Estimates, from a fitted model

Columns: ML-estimated band gap E_g [electron volts]; ML-estimated volume per atom [Å³]
O11Sr2Te2V2: 3.08 14.95
Bi12Ga0.06Ti0.94O20: 3.15 15.94
RbAuO0.4Se0.6: 1.90 28.9
CsVRuO5 (Pna21): 0.92 16.86
LiSn2N3: 2.04 12.83
Na2SnHgS4: 2.37 26.1
CoIn0.05Ga1.95O4: 3.33 10.48
CuIn0.84Al0.16S2: 1.65 20.7
RhBr3: 1.50 25.5
RbVPbO4: 3.07 18.20
Ba2Mn2Ge1.4Si0.6O9: 2.38 14.10
CsCd2Br5: 3.85 33.4
Bi0.46Sb1.54Te2.34S0.66: 0.32 30.6
Ti2ON2: 1.50 11.14
Sn2Se4Si: 1.57 27.0
NaInCl0.5I3.5O12: 4.40 15.62